# Surrogate-model predictions for possibly hypothetical materials (not simulated directly)

ML-r2SCAN predicts that Zr$_{7}$Te$_{12}$ (space group P-1, No. 2) has a cohesive energy of 4.6 eV/atom.